Properties predicted by machine learning for possibly hypothetical materials (not simulated directly):

formula & space group & theory & elastic constant (C44) [GPa] \\
\hline
intermetallic Ba$_3$Al$_3$Zn$_4$Ni$_{24}$ & I4/mmm & ML-r2SCAN & 52.7 \\
K$_6$Te$_3$Se$_5$O$_{13}$ & P$\bar{3}$m1 & ML-r2SCAN+rVV10 & 11.6 \\